Machine-learning estimates for materials that may not exist (not calculations)

1. CaSrSi (calcium strontium silicide) [Pnma], (210) surface plane: ML-r2SCAN surface energy 0.73 J/m²
2. AgPrO2 (silver praseodymium oxide) [R-3m], (10-14) surface plane: ML-r²SCAN+rVV10 surface energy 0.87 J/m²
3. Ba3HfO5 (barium hafnium oxide) [I4/mcm], (111) surface plane: ML-r2SCAN surface energy 0.76 J/m²
4. Fe-Pd compound Fe2Pd [P4/nmm], (001) surface plane: ML-r2SCAN surface energy 1.62 J/m²
5. KBe2TlIn2I8 [P21/m], (001) surface plane: ML-r²SCAN+rVV10 surface energy 0.18 J/m²
6. CaAl2O4 [P21], (001) surface: ML-r2SCAN surface energy 1.46 J/m²
7. Ca2NiTeO6 [P21/c], (011) surface plane: ML-r²SCAN+U surface energy 1.34 J/m²
8. AlV5CoPd2Ru6 [R-3m], (0001) surface plane: ML-r2SCAN surface energy 1.70 J/m²
9. PbTi2O5 (lead titanium oxide) [Pbam], (100) surface plane: ML-r²SCAN+rVV10 surface energy 0.74 J/m²
10. LaPd2Ge [Pnma], (100) surface: ML-r2SCAN surface energy 1.17 J/m²
11. Pt-Au-In compound Pt12AuIn3 [P4/mmm], (101) surface plane: ML-r2SCAN surface energy 1.58 J/m²
12. Sn2AuI3 (tin gold iodide) [P21/m], (201) surface plane: ML-r²SCAN+rVV10 surface energy 0.23 J/m²